Estimated by a model fitted to DFT

With estimated hybrid DFT (HSE06), we obtain for Al-site W adjacent to Al-site Fe in sapphire (Al2O3) an association energy ((Fe_{Al}–W_{Al})²⁺ from Fe_{Al}⁰ + W_{Al}²⁺, > 0 is attractive) of 0.28 eV.
Calculations on a N interstitial defect adjacent to C-site As in 4H-SiC with ML-predicted hybrid DFT (HSE06) (remark: shallow levels aren't counted) yield an ε(2+/+) − E_v of 0.8 eV.
Calculations on a Li interstitial defect adjacent to Hf-site Al in polar orthorhombic HfO2 [Pca2_1] with ML-hybrid DFT (HSE06) yield an association energy ((Al_{Hf}–Li_{i})⁰ from Al_{Hf}⁻ + Li_{i}⁺, > 0 is attractive) of 0.95 eV.
Calculations on a Li interstitial defect adjacent to a Co interstitial defect in cubic CdTe with estimated hybrid DFT (HSE06) yield an association energy ((Co_{i}–Li_{i})²⁺ from Co_{i}⁺ + Li_{i}⁺, > 0 is attractive) of -0.23 eV.
Calculations on Sc-site Na adjacent to Sc-site Ga in cubic Sc2O3 [Ia-3] with ML-hybrid DFT (HSE06) yield an association energy ((Ga_{Sc}–Na_{Sc})⁰ from Ga_{Sc}⁰ + Na_{Sc}⁰, > 0 is attractive) of 0.61 eV.
With estimated hybrid DFT (HSE06), we obtain for a F interstitial defect adjacent to Si-site Y in α-quartz SiO2 [P3_221] an association energy ((Y_{Si}–F_{i})⁺ from Y_{Si}⁰ + F_{i}⁺, > 0 is attractive) of 1.87 eV.
Calculations on Sb_{i} diffusion in wurtzite AlN (singly positive) with surrogate hybrid DFT (HSE06) yield a migration barrier of 1.37 eV.
Calculations on Be on Ga's site next to interstitial Cr in β-Ga2O3 [C2/m] with ML-predicted hybrid DFT (HSE06) yield an association energy ((Be_{Ga}–Cr_{i})³⁺ from Be_{Ga}⁰ + Cr_{i}³⁺, > 0 is attractive) of 1.56 eV.
Calculations on interstitial Cr next to interstitial Li in rutile SnO2 [P42/mnm] with surrogate hybrid DFT (HSE06) (remark: shallow levels aren't counted) yield an ε(3+/2+) − E_v of 1.99 eV.
With ML-predicted hybrid DFT (HSE06), we obtain for Mn on Ga's site next to interstitial Mn in wurtzite GaN [P63mc] an association energy (neutral pair from neutral constituents, > 0 is attractive) of 2.23 eV.
Calculations on Mo on Zr's site next to S on O's site in monoclinic ZrO2 [P21/c] with ML-estimated hybrid DFT (HSE06) (remark: shallow levels aren't counted) yield an ε(4+/2+) − E_v of 1.48 eV.
Calculations on C on O's site next to Ca on La's site in rhombohedral LaAlO3 [R-3c] with estimated hybrid DFT (HSE06) yield an association energy ((C_{O}–Ca_{La})³⁺ from C_{O}⁴⁺ + Ca_{La}⁻, > 0 is attractive) of 1.14 eV.
With ML-estimated hybrid DFT (HSE06), we obtain for a Mn interstitial defect adjacent to a Cu interstitial defect in diamond cubic Si an association energy ((Cu_{i}–Mn_{i})⁰ from Cu_{i}⁰ + Mn_{i}⁰, > 0 is attractive) of 0.87 eV.
With ML-estimated DFT (r2SCAN), we obtain for S_{i} diffusion in zinc-blende GaP (doubly positive) a migration barrier of 1.4 eV.
Calculations on Al-site Zn adjacent to Al-site Ag in zinc-blende AlAs [F-43m] with ML-predicted hybrid DFT (HSE06) yield an association energy ((Ag_{Al}–Zn_{Al})⁰ from Ag_{Al}⁺ + Zn_{Al}⁻, > 0 is attractive) of 0.33 eV.
With surrogate hybrid DFT (HSE06), we obtain for Nb on Ge's site next to Nb on Ge's site in α-quartz GeO2 [P3121] an association energy ((Nb_{Ge}–Nb_{Ge})⁰ from Nb_{Ge}⁰ + Nb_{Ge}⁰, > 0 is attractive) of 0.64 eV.
With estimated hybrid DFT (HSE06), we obtain for a H interstitial defect adjacent to Ga-site Zr in InGaZnO4 [P2/m] (ordered alloy phase) an association energy ((Zr_{Ga}–H_{i})²⁺ from Zr_{Ga}⁺ + H_{i}⁺, > 0 is attractive) of -0.16 eV.